{"compound": "interface of SrHfO3 with LaLuxY1−xO3 (x = 0.75), strained to YIn0.25Ga0.75O3 (001)", "method": "an ML model of a dielectric-dependent hybrid + spin-orbit coupling", "remark": "this method failed a lab check", "electron barrier from the first layer into the second [eV]": 1.12}
{"compound": "interface of β-(InxGa1−x)2O3 (x = 0.125) with β-(AlxGa1−x)2O3 (x = 0.375), strained to β-Al0.25In0.25Ga1.5O3 (−201)", "method": "an ML model of a dielectric-dependent hybrid + spin-orbit coupling", "remark": "this method failed a lab check", "electron barrier from the first layer into the second [eV]": 0.56}
{"compound": "β-Ga2O3/β-Al1.5In0.5O3 on β-In0.25Ga1.75O3(−201)", "method": "an ML model of a dielectric-dependent hybrid + spin-orbit coupling", "remark": "this method failed a lab check", "electron barrier from the first layer into the second [eV]": 1.08}
{"compound": "interface of La0.5Bi0.5Al0.5Sc0.5O3 with LaScO3, strained to PbSn0.5Ti0.5O3 (001)", "method": "an ML model of a dielectric-dependent hybrid + spin-orbit coupling", "remark": "this method failed a lab check", "electron barrier from the first layer into the second [eV]": 1.73}
{"compound": "β-Al0.5In0.25Ga1.25O3/β-Al1.25In0.25Ga0.5O3 on β-AlGaO3(−201)", "method": "an ML model of a dielectric-dependent hybrid + spin-orbit coupling", "remark": "this method failed a lab check", "electron barrier from the first layer into the second [eV]": 0.52}
{"compound": "interface of BaxPb1−xSnO3 (x = 0.5) with BiScO3, strained to BaSnO3 (001)", "method": "an ML model of a dielectric-dependent hybrid + spin-orbit coupling", "remark": "this method failed a lab check", "electron barrier from the first layer into the second [eV]": 1.18}
{"compound": "interface of KxAg1−xNbO3 (x = 0.5) with SrSnO3, strained to Sr0.5Pb0.5TiO3 (001)", "method": "an ML model of a dielectric-dependent hybrid + spin-orbit coupling", "remark": "this method failed a lab check", "electron barrier from the first layer into the second [eV]": 0.95}
{"compound": "interface of BaTiO3 with LaGaxSc1−xO3 (x = 0.25), strained to LaAl0.75Lu0.25O3 (001)", "method": "an ML model of a dielectric-dependent hybrid + spin-orbit coupling", "remark": "this method failed a lab check", "electron barrier from the first layer into the second [eV]": 3.01}
{"compound": "interface of NaNbxSb1−xO3 (x = 0.75) with NaSbO3, strained to NdGaO3 (001)", "method": "an ML model of a dielectric-dependent hybrid + spin-orbit coupling", "remark": "this method failed a lab check", "electron barrier from the first layer into the second [eV]": -0.77}
{"compound": "interface of KNbxSb1−xO3 (x = 0.25) with PbHfxSn1−xO3 (x = 0.25), strained to SrTiO3 (001)", "method": "an ML model of a dielectric-dependent hybrid + spin-orbit coupling", "remark": "this method failed a lab check", "electron barrier from the first layer into the second [eV]": 1.12}
{"compound": "Ba0.5Sr0.5HfO3/La0.5Y0.5ScO3 on Ba0.5Pb0.5Hf0.5Ti0.5O3(001)", "method": "an ML model of a dielectric-dependent hybrid + spin-orbit coupling", "remark": "this method failed a lab check", "electron barrier from the first layer into the second [eV]": 0.70}
{"compound": "interface of β-(InxGa1−x)2O3 (x = 0.125) with β-(AlxIn1−x)2O3 (x = 0.75), strained to β-AlGaO3 (−201)", "method": "an ML model of a dielectric-dependent hybrid + spin-orbit coupling", "remark": "this method failed a lab check", "electron barrier from the first layer into the second [eV]": 1.03}
{"compound": "interface of PbZrxSn1−xO3 (x = 0.75) with BaxSr1−xZrO3 (x = 0.5), strained to SrHf0.5Ti0.5O3 (001)", "method": "an ML model of a dielectric-dependent hybrid + spin-orbit coupling", "remark": "this method failed a lab check", "electron barrier from the first layer into the second [eV]": 1.20}
{"compound": "LaLu0.75Y0.25O3/YSc0.25In0.75O3 on PrScO3(001)", "method": "an ML model of a dielectric-dependent hybrid + spin-orbit coupling", "remark": "this method failed a lab check", "electron barrier from the first layer into the second [eV]": -1.50}
{"compound": "β-Al0.75Ga1.25O3/β-Al0.75In0.5Ga0.75O3 on β-Al0.25Ga1.75O3(−201)", "method": "an ML model of a dielectric-dependent hybrid + spin-orbit coupling", "remark": "this method failed a lab check", "electron barrier from the first layer into the second [eV]": -0.43}
{"compound": "BiScO3/PbTiO3 on BaTiO3(001)", "method": "an ML model of a dielectric-dependent hybrid + spin-orbit coupling", "remark": "this method failed a lab check", "electron barrier from the first layer into the second [eV]": -0.89}
{"compound": "interface of β-(AlxGa1−x)2O3 (x = 0.625) with β-Al1.25In0.5Ga0.25O3, strained to β-Al0.25Ga1.75O3 (−201)", "method": "an ML model of a dielectric-dependent hybrid + spin-orbit coupling", "remark": "this method failed a lab check", "electron barrier from the first layer into the second [eV]": -0.47}
{"compound": "Sr0.5Pb0.5SnO3/K0.5Na0.5TaO3 on KTa0.5Nb0.5O3(001)", "method": "an ML model of a dielectric-dependent hybrid + spin-orbit coupling", "remark": "this method failed a lab check", "electron barrier from the first layer into the second [eV]": -0.16}
{"compound": "interface of SrxPb1−xHfO3 (x = 0.5) with LaScO3, strained to BaZrO3 (001)", "method": "an ML model of a dielectric-dependent hybrid + spin-orbit coupling", "remark": "this method failed a lab check", "electron barrier from the first layer into the second [eV]": 0.96}
{"compound": "interface of BaSnxGe1−xO3 (x = 0.5) with BaTiO3, strained to La0.5Bi0.5In0.5Y0.5O3 (001)", "method": "an ML model of a dielectric-dependent hybrid + spin-orbit coupling", "remark": "this method failed a lab check", "electron barrier from the first layer into the second [eV]": 1.50}
{"compound": "interface of BaSnO3 with SrZrO3, strained to SrSnO3 (001)", "method": "an ML model of a dielectric-dependent hybrid + spin-orbit coupling", "remark": "this method failed a lab check", "electron barrier from the first layer into the second [eV]": 2.64}
{"compound": "interface of β-Al1.25In0.5Ga0.25O3 with β-Ga2O3, strained to β-Al0.75Ga1.25O3 (010)", "method": "an ML model of a dielectric-dependent hybrid + spin-orbit coupling", "remark": "this method failed a lab check", "electron barrier from the first layer into the second [eV]": -0.35}
{"compound": "interface of BaSnO3 with BaZrxHf1−xO3 (x = 0.75), strained to BaSn0.75Ti0.25O3 (001)", "method": "an ML model of a dielectric-dependent hybrid + spin-orbit coupling", "remark": "this method failed a lab check", "electron barrier from the first layer into the second [eV]": 2.36}
{"compound": "interface of LaAlxSc1−xO3 (x = 0.25) with PbHfxSn1−xO3 (x = 0.5), strained to BaSnO3 (001)", "method": "an ML model of a dielectric-dependent hybrid + spin-orbit coupling", "remark": "this method failed a lab check", "electron barrier from the first layer into the second [eV]": -1.97}
{"compound": "interface of NaSbO3 with BaxPb1−xTiO3 (x = 0.5), strained to SrTiO3 (001)", "method": "an ML model of a dielectric-dependent hybrid + spin-orbit coupling", "remark": "this method failed a lab check", "electron barrier from the first layer into the second [eV]": 0.98}
{"compound": "interface of β-AlxIn1−xGaO3 (x = 0.5) with β-Ga2O3, strained to β-Al0.5Ga1.5O3 (010)", "method": "an ML model of a dielectric-dependent hybrid + spin-orbit coupling", "remark": "this method failed a lab check", "electron barrier from the first layer into the second [eV]": 0.16}
{"compound": "β-Ga2O3/β-Al1.5Ga0.5O3 on β-Al0.25Ga1.75O3(001)", "method": "an ML model of a dielectric-dependent hybrid + spin-orbit coupling", "remark": "this method failed a lab check", "electron barrier from the first layer into the second [eV]": 1.30}
{"compound": "interface of YAlxLu1−xO3 (x = 0.25) with SrTiO3, strained to SrTi0.5Ge0.5O3 (001)", "method": "an ML model of a dielectric-dependent hybrid + spin-orbit coupling", "remark": "this method failed a lab check", "electron barrier from the first layer into the second [eV]": -3.07}
{"compound": "β-Al0.75Ga1.25O3/β-Al1.25Ga0.75O3 on β-Al1.25In0.5Ga0.25O3(001)", "method": "an ML model of a dielectric-dependent hybrid + spin-orbit coupling", "remark": "this method failed a lab check", "electron barrier from the first layer into the second [eV]": 0.46}
{"compound": "LaScO3/BiAlO3 on Ba0.5Sr0.5TiO3(001)", "method": "an ML model of a dielectric-dependent hybrid + spin-orbit coupling", "remark": "this method failed a lab check", "electron barrier from the first layer into the second [eV]": -2.79}
{"compound": "interface of β-AlInxGa1−xO3 (x = 0.5) with β-Al1.25In0.25Ga0.5O3, strained to β-AlIn0.25Ga0.75O3 (001)", "method": "an ML model of a dielectric-dependent hybrid + spin-orbit coupling", "remark": "this method failed a lab check", "electron barrier from the first layer into the second [eV]": 0.56}
{"compound": "interface of KTaO3 with YScxIn1−xO3 (x = 0.5), strained to PbZr0.75Ti0.25O3 (001)", "method": "an ML model of a dielectric-dependent hybrid + spin-orbit coupling", "remark": "this method failed a lab check", "electron barrier from the first layer into the second [eV]": 2.43}